Estimated by a model fitted to DFT

formula & system & method & result \\
\hline
β-Ga2O3 & complex of a Ba_Ga substitution and a Ni interstitial & surrogate HSE06 & binding energy, neutral complex from neutral partners 2.74 eV \\
4H-SiC & single Al atom replacing C with an extra O atom between lattice sites as its nearest neighbour & ML-HSE06 & complex binding energy, Al_C(+1) + O_i(+1) → Al_C–O_i(+2) 2.16 eV \\